ML-r2SCAN+rVV10 with HSE06 band edges gives Bi(0001) on SnO2-ended BaSnO3(001) (cubic perovskite structure) an electron injection barrier of 0.13 eV. ML-r2SCAN with HSE06 band edges predicts that the PtSn/InAlAs2 (110) metal-semiconductor junction (remark: this method failed a lab check) has an electron injection barrier of 0.64 eV. ML-RPBE predicts that a (11-22)-oriented surface of C1 Ho5 Si3 in P6_3/mcm has a carbon adsorption energy calculated with the RPBE functional of 1.80 eV. ML-r2SCAN with HSE06 band edges gives F on O's site in LaBi2O4I in P-42m (remark: further charges may be stable) an ε(+/0) − E_v of 2.05 eV. ML-r2SCAN+rVV10 predicts that melt-quenched amorphous SiOH (atomic ratio Si:O:H = 56:10:34, ρ = 1.896 g/cm³) (remark: a learned potential made the glass) has a formation energy per atom of -0.26 eV/atom. ML-HSE06 predicts that a (10-10)-oriented surface of Al1 C6 Co1 N6 in P6_3/mmc (from the bulk band edges) has an ionization potential (IP) of 9.19 eV. ML-r2SCAN with HSE06's shift gives melt-quenched amorphous B21.4Si15.5O63.1 (remark: a learned potential made the glass; this method failed a lab check) a predicted E_Tauc of 8.20 eV. ML-r²SCAN gives amorphous Si14Se69Ta17 (remark: a learned potential made the glass) a static dielectric constant ε_0 of 9.9. ML-r2SCAN+rVV10 with HSE06 band edges predicts that Mg on Zn's site in MgZnSe2 in Pna21 (in the growth that favours it most) (remark: further charges may be stable) has a formation energy (E_F = E_g/2) of -0.01 eV. ML-r²SCAN predicts that a (010)-oriented surface of I1 Se1 Y1 in Pbca has an ionization potential (IP) of 6.53 eV. an ML model of a dielectric-dependent hybrid with spin–orbit coupling gives a β-(AlxGa1−x)2O3 (x = 0.375)/β-(AlxGa1−x)2O3 (x = 0.75) heterostructure on β-Al0.25In0.25Ga1.5O3(−201) (remark: this method failed a lab check) a valence band step from β-Al1.5Ga0.5O3 to β-Al0.75Ga1.25O3 of 0.25 eV. ML-HSE06, on the structure from r2SCAN+U gives ScVP2O7 in Cc an ε_∞ (HSE06) of 3.06. ML-r²SCAN predicts that Ga4 P4 S1 Zn1 in P2_1/m has a formation energy of -0.57 eV/atom. ML-r²SCAN gives Co1 Hf2 Sb1 in P2_1/m a predicted band gap of 0.00 eV. ML-r²SCAN gives a (100)-oriented surface of B4 Cr3 Mn2 Ti1 in Amm2 a surface formation energy of 3.15 J/m2. ML-r2SCAN+rVV10 gives N2S5 in C2/m (at 300 K) a lattice thermal conductivity κ_pure of isotopically pure material of 1.64 W/m-K. ML-r²SCAN gives crystalline Mo3ScN4 on an a-ZrO2 substrate (remark: a learned potential made the glass) an ideal work of separation with unrelaxed surfaces of 2.30 J/m2. ML-r²SCAN gives Ba4 Ca1 Sr8 in R-3m a predicted band gap of 0.00 eV. ML-r2SCAN+rVV10 predicts that C12H14N2O3 in P-1 has a bulk modulus B of 14.0 GPa. ML-r²SCAN gives C9 Mo3 Ta3 V2 Zr6 in Pnma a bare plasma frequency ω_pl of 2.46 eV. ML-r²SCAN predicts that a-NiZrB (atomic ratio Ni:Zr:B = 59:27:14) (remark: a learned potential made the glass) has a formation energy per atom of -0.35 eV/atom. ML-r2SCAN+rVV10 with HSE06 band edges gives As on Se's site in GaSe in P-6m2 (in the growth that favours it most) (remark: further charges may be stable) a formation energy (E_F = E_g/2) of 0.43 eV. ML-r2SCAN+rVV10 gives a (100)-oriented surface of Hf1 Se3 Tl2 in P2_1/m (from the bulk band edges) an ionization potential (IP) of 3.88 eV. ML-r²SCAN predicts that an amorphous SiO2–HfO2 dielectric stack whose tantalum oxide interlayer contains 10.9×10¹⁴ cations per square centimetre (remark: a learned potential made the glass; this method failed a lab check; the HfO2 is largely crystalline) has a V_th shift of -0.220 V.